{"compound": "glassy ZnBaON (34.9 at.% Zn, 17.2 at.% Ba, 39.8 at.% O and 8.2 at.% N)", "method": "ML-r2SCAN+rVV10", "remark": "a learned potential made the glass", "Young's modulus [GPa]": 58}